Estimates from a network trained on simulations for materials that may not exist.

With ML-r2SCAN meta-GGA, we obtain for the Mo2C/O-terminated diamond(111) metal-semiconductor junction a specific interface energy γ_i of -2.41 J/m². Calculations on OsO2 on BeTe(001) with ML-r2SCAN meta-GGA yield a specific interface energy γ_i of -3.10 J/m². Calculations on the Ta2Ni/GaN(0001) metal-semiconductor junction with ML-r2SCAN meta-GGA yield a specific interface energy γ_i of 0.82 J/m². With ML-r2SCAN meta-GGA, we obtain for the RhAs/InGaAs2(110) metal-semiconductor junction a specific interface energy γ_i of 0.70 J/m². With ML-r2SCAN meta-GGA, we obtain for Pt3In on BeTe(110) a specific interface energy γ_i of 0.57 J/m². With ML-r2SCAN meta-GGA, we obtain for the V2H/ZnO(000-1) metal-semiconductor junction a specific interface energy γ_i of -2.16 J/m². With ML-r2SCAN meta-GGA, we obtain for the MgB2/Ga2AsSb(110) metal-semiconductor junction a specific interface energy γ_i of 0.84 J/m². With ML-r2SCAN meta-GGA, we obtain for the YSe/6H-SiC(000-1) metal-semiconductor junction a specific interface energy γ_i of 1.48 J/m². Calculations on the YRh/6H-SiC(0001) metal-semiconductor junction with ML-r2SCAN meta-GGA yield a specific interface energy γ_i of 1.27 J/m². Calculations on Au5Sn on Ga2AsP(110) with ML-r2SCAN meta-GGA yield a specific interface energy γ_i of 0.45 J/m². Calculations on Ni2B on CdTe(110) with ML-r2SCAN meta-GGA yield a specific interface energy γ_i of 1.42 J/m². Calculations on the TiAl3/ZnO(10-10) metal-semiconductor junction with ML-r2SCAN meta-GGA yield a specific interface energy γ_i of -1.94 J/m². With ML-r2SCAN meta-GGA, we obtain for CoSb on F-terminated diamond(110) a specific interface energy γ_i of -3.84 J/m². Calculations on the Ir2Si/CdSe(10-10) metal-semiconductor junction with ML-r2SCAN meta-GGA yield a specific interface energy γ_i of 1.25 J/m². Calculations on the V3Ge/AlN(0001) metal-semiconductor junction with ML-r2SCAN meta-GGA yield a specific interface energy γ_i of 2.39 J/m². With ML-r2SCAN meta-GGA, we obtain for the Ti3AlC2/GaAs(001) metal-semiconductor junction a specific interface energy γ_i of -0.79 J/m².